Estimates for ideal, clean interfaces

Crystal  Theory  Remark  Result
P21 HfZrO4(001) [ferroelectric hafnia (100)] on Pnnm OsP2(010)  ML-predicted r2SCAN+rVV10  -  work per unit area to separate the interface into two free surfaces 1.29 J m⁻²
FeNi$_{3}$(110) grown on Ca$_{3}$VN$_{3}$(010)  ML-predicted r2SCAN+rVV10  this method failed a lab check: work of separation  work per unit area to separate the interface into two free surfaces 1.4 J m⁻²
AlInP$_{2}$(100) [zincblende (110)] grown on PbZrO$_{3}$(100)  ML-predicted r2SCAN+rVV10  -  work per unit area to separate the interface into two free surfaces 1.08 J m⁻²
Nb$_{2}$AlC(0001) grown on HgCdTe$_{2}$(100) [zincblende (110)]  ML-predicted r2SCAN+rVV10  this method failed a lab check: work of separation  work per unit area to separate the interface into two free surfaces 2.54 J m⁻²
HoRh(111) grown on hexagonal BN(0001)  ML-predicted r2SCAN+rVV10  this method failed a lab check: work of separation  work per unit area to separate the interface into two free surfaces 0.75 J m⁻²
Cu$_{2}$HgGeS$_{4}$(103) grown on tetragonal BaTiO$_{3}$(110)  ML-predicted r2SCAN+rVV10  -  work per unit area to separate the interface into two free surfaces 0.7 J m⁻²
TiW(111) [bcc (111)] grown on TmTl(111)  ML-predicted r2SCAN+rVV10  -  work per unit area to separate the interface into two free surfaces 3.13 J m⁻²
Al(111) in contact with LiF(110) (rock salt type)  ML-predicted r2SCAN+rVV10  this method failed a lab check: a work of adhesion's change between two substrates  reversible work per unit area to separate the interface into two free surfaces 0.48 J m⁻²